Within ML-r2SCAN+rVV10, Fr<sub>2</sub>BiScS<sub>4</sub> [P2/m, monoclinic] is found to have a crystallographic density D<sub>x</sub> of 5.90 g/cm^3.